Throughout this document, values are a machine-learned model's estimates of what the named functional would produce, not calculations or measurements. Some random noise has been added.

The impurity-modified work of separation obtained with estimated r²SCAN for the titanium nitride (001)-on-Mo-terminated trimolybdenum silicide (110) interface carrying Cl at a dose of 1.3e15 cm^-2 (remark: not checked against measurements) is 1.2 J m⁻².
Going by estimated r2SCAN+rVV10, the impurity-modified work of separation for barium(110) bonded to B-terminated vanadium diboride (0001) with 9.0 N atoms per square nanometre in between (remark: this method has passed no lab check, and failed one on pairs that react) should be 2.2 J m⁻².
Estimated r2SCAN+rVV10 predicts the relaxed work of separation for tantalum(110) bonded to pentatitanium trisilicide (101̄0) with a sheet density of 5.3e14 S atoms per cm² in between (remark: this method has passed no lab check, and failed one on pairs that react) to be 2.33 J m⁻².
The relaxed adhesion energy (work per area to split the interface, minimized over which surface keeps the impurity) obtained with estimated r²SCAN for thallium(0001) in contact with Ti-terminated Ti₂AlC(0001) across an interface containing an amount of N equivalent to 3/4 ML (remark: not checked against measurements) is about 1.0 J m⁻².
For Al₃Sc(111) in contact with tantalum hemicarbide (011̄1) across an interface containing an amount of O equivalent to 0.71 ML (remark: not checked against measurements), estimated r²SCAN gives the relaxed separation energy per unit area as 1.54 J m⁻².
For a system consisting of the CuZn(110)/lanthanum oxide (0001) boundary decorated with C at an areal density of 10.7 nm^-2 (remark: this method failed a lab check: a work of adhesion's change between two substrates), the estimated r2SCAN+rVV10 interfacial work of separation is about 0.68 J m⁻².
For the relaxed separation work (lower of the values for leaving the impurity on the film or on the substrate) for platinum(111)/lithium niobate (112̄0) with C impurities at 3.7e14 cm⁻² between film and substrate (remark: not checked against measurements), the estimated r²SCAN value is about 0.45 J m⁻².
For the palladium(001)/corundum-type alumina(112̄0) interface after the addition of an amount of O equivalent to 0.56 ML (remark: not checked against measurements), the estimated r²SCAN relaxed separation work is about 1.5 J m⁻².
